Estimates, from a fitted model

ML-estimated high-frequency dielectric constant:
K4SnSe4 | 3.86
CaWON2 | 7.8
RuSb3 [Im-3, #204] | 23.8
RuPO3 | 4.70
Lu0.9Er0.1F3 | 2.36
Ce2CoNiO6 | 5.8
TiBeW2O9 | 4.39
Al0.01Ga0.99FeAg2O4 | 5.8
KV2O5 | 4.07
Ca2NiRuO5 | 6.0
Ga2S2.8Se0.2 | 5.4
MnSi2 | 26.2
Na3Ge2I11 | 4.61
TlAlTe2 | 9.7
Zn0.68Cd0.32O | 4.12
SeBr6 | 5.7